Estimates for ideal, clean interfaces

* Al(001) on MoSi2(101) (molybdenum disilicide structure): ML-estimated r2SCAN+rVV10 (remark: this method has passed no lab check, and failed one on pairs that react) ideal work of separation (W_sep) 2.69 J m⁻²
* film of cubic magnesium germanide (110) on chalcopyrite copper indium telluride (001): ML-estimated r2SCAN+rVV10 separation work 1.12 J m⁻²
* film of ε-ZnO2H2 (001) on rhombohedral LiRhO2 (0001): ML-estimated r2SCAN+rVV10 separation work 1.06 J m⁻²
* I4/mmm Mn2Au(001) on Ccce AuSn4(010): ML-estimated r2SCAN+rVV10 separation work 2.48 J m⁻²
* CuZn (110)/niobium nitride (001) interface: ML-estimated r2SCAN+rVV10 (remark: this method has passed no lab check, and failed one on pairs that react) ideal work of separation (W_sep) 1.81 J m⁻²
* film of face-centered cubic lead (100) on hexagonal niobium diselenide (0001): ML-estimated r2SCAN+rVV10 separation work 0.71 J m⁻²
* film of hexagonal magnesium (10-11) on rhombohedral RbTmO2 (10-14): ML-estimated r2SCAN+rVV10 (remark: this method failed a lab check: work of separation) separation work 0.82 J m⁻²
* film of tetragonal iron palladium (101) on cubic Cu3Au (111): ML-estimated r2SCAN+rVV10 separation work 3.4 J m⁻²
* film of cubic iron (100) on cubic SiC2N4 (100): ML-estimated r2SCAN+rVV10 (remark: this method failed a lab check: work of separation) separation work 1.73 J m⁻²
* film of face-centered cubic gold (100) on cubic cadmium sulfide (110): ML-estimated r2SCAN+rVV10 (remark: this method failed a lab check: work of separation) separation work 1.04 J m⁻²
* film of 413 MAX phase AlTi4N3 (0001) on rhombohedral RbErS2 (0001): ML-estimated r2SCAN+rVV10 (remark: this method failed a lab check: work of separation) separation work 0.4 J m⁻²
* film of monoclinic Ni5Ge3 (100) on monoclinic tantalum oxynitride (11-1): ML-estimated r2SCAN+rVV10 (remark: this method failed a lab check: work of separation) separation work 1.82 J m⁻²